crystal & symmetry & method & ε$_2$ at 1.5 eV excluding the intraband (Drude) term \\
\hline
W$_2$CrPd & P4/mmm & ML-r2SCAN & 41 \\
Sr$_2$Cu$_3$Si & P6$_3$/mmc & ML-r2SCAN & 19 \\
HfCu$_2$Si$_2$ & P4/nmm & ML-r2SCAN & 28 \\
Nb$_2$Au$_4$Zn$_3$ & C2/m & ML-r2SCAN & 26 \\
Ti$_6$Os$_7$Al$_{16}$ & Fm$\bar{3}$m & ML-r2SCAN & 27 \\
Hf$_6$Mg$_3$Ti$_6$V$_4$Ir$_5$ & Cmmm & ML-r2SCAN & 30 \\
AuCo$_4$Zn$_5$ & P4/mmm & ML-r2SCAN & 24 \\
Zn3Ag2 & I4/mmm & ML-r2SCAN & 11 \\